* Rh5InAl4 (P4/mmm): ML-r2SCAN meta-GGA plasma frequency 4.48 eV
* monoclinic ZrMoO4 (001) surface (C2/m): ML-r2SCAN meta-GGA surface energy 1.10 J/m²
* amorphous Fe54Zr46 oxide: ML-r2SCAN+rVV10 (remark: a learned potential made the glass) density 5.39 g/cm³
* MoV3OS4 (Pm): ML-r2SCAN+rVV10 predicted band gap 0.00 eV
* rhombohedral Ba6Ag3Sn3SbSe16 (R3c), temperature: 300: ML-r2SCAN meta-GGA mean lattice thermal conductivity with one isotope of each element at 300 K by the Boltzmann equation in r2SCAN 0.35 W/(m K)
* barium(110) bonded to Hf-terminated strontium hafnate (010): ML-r2SCAN+rVV10 with HSE06 band edges electron barrier 0.69 eV
* Sr2RuTaO6 (I4/m): ML-r2SCAN meta-GGA energy of formation -2.74 eV per atom
* monolayer SnO on NiSi2(111): ML-r2SCAN+rVV10 unrelaxed work of separation 0.86 J/m²
* 3C-SiC(001)–titanium aluminide interface: ML-r2SCAN meta-GGA interface energy 1.72 J/m²
* monoclinic CaZr4S8 (C2/m), S vacancy (Va(S)) diffusion, path: the easiest: ML-r2SCAN on a learned potential's paths migration barrier 1.54 eV
* triclinic Si15Sn2Pb2O38 (P-1): ML-HSE06 hybrid DFT predicted band gap 3.82 eV
* titanium dioxide (100) [P42/mnm] grown on cubic cadmium telluride (100): ML-r2SCAN+rVV10 with HSE06 band edges valence offset (film less substrate) -2.82 eV